Estimates for ideal, clean interfaces

Ti2GaN(0001)/LaPt2(110) was studied in ML-predicted r2SCAN+rVV10, where its work of separation W_sep equals 4.04 J m⁻².